Approximate values from a learned model for possibly hypothetical materials (not calculations)

compound & symmetry & system & method & result \\
\hline
In9ZrY2 & P4/mmm & - & ML-DFT (r2SCAN) & P-wave velocity VP 3.7 km/s \\
EuFeZnF6 & C2 & - & ML-r²SCAN+U & energy offset ΔE to the next same-spin valence band 0.04 eV \\
SrSeIn & P4/nmm & - & ML-DFT (r2SCAN) & interband ε2 at 1.25 eV 6 \\
Sn2AuCa2 & C2/m & - & ML-DFT (r2SCAN) & predicted SOC-corrected band gap 0.0 eV \\
ThBa2S4 & I4/mmm & - & ML-r²SCAN+rVV10 & gravimetric heat capacity at constant volume (298 K) 0.26 J/g·K \\
MgAlBO4 & Imma & neutral Al vacancy, Al-rich & ML-DFT (r2SCAN) & change in total magnetic moment 2.4 Bohr magnetons \\
Si4H4AgF4N2TaO & Cmce & - & ML-r²SCAN+rVV10 and r²SCAN & ωLO,max 2830 cm-1 \\
stillwellite-type LaGeBO5 & P3_1 & - & ML-DFT (r2SCAN) & energy-harvesting figure of merit FOM_max 1.4 GPa \\